A fitted model's guesses for known or invented materials (not simulated directly).

crystal, space group, case, theory, remark, result
YMgAlSe4, Imma, Si on Al's site, ML-r²SCAN+rVV10 with HSE06 band edges, further charges may be stable, E(1+/0) - E_VBM 1.3 eV
TiB2, No. 180, -, ML-DFT-PBEsol, -, formation energy from the elements -1.0 eV atom⁻¹
crystalline WZn on amorphous SiO2, -, -, ML-DFT-r2SCAN, a learned potential made the glass, rigid work of separation 1.2 J/m^2
KSnSbTe3, No. 11, -, ML-DFT-HSE06, -, predicted E_gap 1.0 eV
Tl3Cu2V2O8, P-1, (100) surface, ML-DFT-r2SCAN, -, E_surf 0.3 J/m^2
BaCu2GeS4, P3121, N on S's site, ML-DFT-HSE06, further charges may be stable, E(0/1-) - E_VBM 0.7 eV
"AlAs1−xPx (x = 0.375)/In0.3125Al0.3125Ga0.375P heterojunction, coherently strained to (001)-oriented GaAs", -, -, ML-HSE06 + SOC, this method failed a lab check, conduction band offset E_c(second layer) − E_c(first layer) 0.2 eV
KAcO2, P63/mmc, (0001) surface, ML-r²SCAN+rVV10, -, ionization potential (IP) 1.9 eV
CoPt, No. 51, -, ML-DFT-r2SCAN, -, orientation-averaged linear expansion coefficient α(300 K) 11 10⁻⁶/K
K3LuGe2O7, No. 194, -, ML-DFT-HSE06, -, ε_∞ 2.7
Rh4Pd4Ge (112), No. 139, -, ML-DFT-r2SCAN, -, meta-GGA (r2SCAN) adsorption energy for *F -0.2 eV
P42/mnm MgF2(110) on I-42d AgGaS2(101), -, -, ML-r²SCAN+rVV10 with HSE06 band edges, -, valence band offset E_v(film) − E_v(substrate) -5.3 eV
Bi2ScCrO6, No. 14, -, ML-r²SCAN+U, -, electron effective mass m* 0.6 m_e
Sc3Pb3Sn5 (211), No. 215, -, ML-DFT-r2SCAN, -, E_surf 0.6 J/m^2
a-La0.7Al0.3O1.5/GaN gate stack, -, -, ML-r²SCAN with hybrid band edges, a learned potential made the glass; this method failed a lab check, conduction band offset E_c(insulator) − E_c(semiconductor) 1.9 eV
A15 Mo, -, dilute Al dopant, ML-DFT-r2SCAN, -, solution enthalpy referenced to the pure solute element -0.6 eV
Si19As4, P3m1, -, ML-DFT-r2SCAN, -, bulk modulus B 73 GPa
cubic CaHfF6, -, -, ML-DFT-r2SCAN, -, "average LTC at room temperature excluding isotope scattering, from r2SCAN Boltzmann transport calculations 2.3 W/(m·K)"
MnFe3B4, No. 6, "neutral manganese vacancy (VMn), Mn-rich", ML-DFT-r2SCAN, -, defect formation energy 1.9 eV
Ca2ZnN, No. 63, -, ML-DFT-r2SCAN, -, bulk modulus B 51 GPa
"InxAl1−xAs (x = 0.0625)/Ge1−xSnx (x = 0.03125) heterojunction, coherently strained to (110)-oriented AlP0.625Sb0.375", -, -, ML-HSE06 + SOC, this method failed a lab check, valence band offset E_v(first layer) − E_v(second layer) -1.2 eV
amorphous Al72Sc14Si14 oxide, -, -, ML-DFT-HSE06, a learned potential made the glass, predicted electronic gap counting tail states 5.5 eV
PbTiO3/CaSn0.75Ge0.25O3 on LSAT(001), -, -, an ML model of a dielectric-dependent hybrid + SOC, this method failed a lab check, conduction band offset E_c(second layer) − E_c(first layer) 0.8 eV
"BiScO3/BaSnO3 heterojunction, coherently strained to (001)-oriented SrTiO3", -, -, an ML model of a dielectric-dependent hybrid + SOC, this method failed a lab check, conduction band offset E_c(second layer) − E_c(first layer) -1.4 eV